Crystal, Symmetry, System, Theory, Remark, Result
SnS, Pnma, Se on S's site, ML-HSE, further charges may be stable, transition level ε(0/-1) measured from the VBM 1.43 eV
AlxGa1−xN (x = 0.1875)/In0.0625Al0.375Ga0.5625N heterojunction (substrate: GaN(0001)), -, -, ML-HSE06 + SOC, this method failed a lab check, valence-band offset (Al0.1875Ga0.8125N minus In0.0625Al0.375Ga0.5625N) 0.04 eV